crystal; space group; functional; remark; result
Al3 Zr1; I4/mmm; ML-DFT (r2SCAN); -; reflectivity at 450 nm 55.4 %
Al1 Cl4 Cu1; I-4; ML-r²SCAN+rVV10 and r²SCAN; -; highest longitudinal piezoelectric constant e 0.12 C/m²
Cu4 In1 Nb1; F-43m; ML-DFT (r2SCAN); -; energy gain of the FM state over the most stable alternative spin configuration 4 meV per magnetic atom
C18H20Br4O8; R-3; ML-r²SCAN+rVV10; -; average speed of sound 1.84 km/s
lanthanum (111) [Fm-3m] on top of copper gallium diselenide (103) [I-42d]; -; ML-r²SCAN+rVV10 with HSE06 band edges; this method failed a lab check; hole Schottky barrier 1.04 eV
Al3 Ir9 W2; P-3m1; ML-DFT (r2SCAN); -; rms electron group velocity at E_F 4.02 ×10⁵ m/s
Ga3 Lu1 N4; P-43m; ML-hybrid DFT (HSE06); -; electronic polarizability 14.4 Å³ per formula unit
Na6 Sr2 Te1; P-62m; ML-DFT (r2SCAN); -; cohesive energy E_c including the spin-orbit interaction 1.73 eV per atom